ML-RPBE gives a (0001)-oriented surface of Pd-Cu compound Pd₃Cu₂ (R-3m) an adsorption energy of CH3 by RPBE of 0.99 eV.

ML-DFT (r2SCAN) gives a (001)-oriented surface of Ni-Ag compound NiAg (P4/nmm) a work function of 4.21 eV.

ML-r2SCAN+rVV10 gives Rb₂SnGeS₃ (P-1) a hole mass of 1.66 m_e.

ML-r2SCAN with HSE06 band edges predicts that the fluorine self-interstitial (Fᵢ) in cotunnite strontium difluoride (remark: further charges may be stable) has a transition level above valence band (0/-1) of 2.62 eV.